ML estimates for known or invented materials (not first-principles results).

formula  space group  system  functional  remark  result
NpN  Fm-3m  -  ML-DFT (r2SCAN)  -  intrinsic resistivity at 300 K 18.2 μΩ cm
dicalcium silicate (010)/manganese sulfide (100) interface  -  -  ML-r2SCAN+rVV10  this method failed a lab check  ideal work of separation 0.99 J/m^2
lead hafnate/LaSc0.5Al0.5O3 heterostructure, strained to SrHfO3 (001)  -  -  an ML model of a dielectric-dependent hybrid with spin–orbit coupling  this method failed a lab check  conduction band lineup (LaAl0.5Sc0.5O3 measured from PbHfO3) 1.87 eV
C2GeHfSn2  No. 194  (20-23) slab  ML-DFT (r2SCAN)  -  E_surf 0.86 J/m^2
silver aluminum iodide (AgAlI4)  No. 63  -  ML-DFT (r2SCAN)  -  modulus of rigidity 4.78 GPa
zinc manganese molybdenum oxide (Zn2MnMoO6)  No. 15  -  ML-r2SCAN+U  -  formation enthalpy -1.88 eV atom⁻¹
Mg2PtGa intermetallic  No. 194  (11-21) slab  ML-BEEF-vdW, on RPBE's structures  -  ΔE_ads of H* (DFT, BEEF-vdW) -0.18 eV
β-AlGa0.75In0.25O3/β-Ga1.5In0.5O3 heterostructure, strained to β-Ga2O3 (−201)  -  -  an ML model of a dielectric-dependent hybrid with spin–orbit coupling  this method failed a lab check  valence band lineup (β-AlIn0.25Ga0.75O3 measured from β-In0.5Ga1.5O3) -0.40 eV